VCa3O6 in Cmc2_1 | ML-HSE06 hybrid DFT | estimated E_g: 2.06 eV
ScHf3N5 in Fddd | ML-DD-RSH-CAM with spin-orbit coupling | estimated E_g: 1.60 eV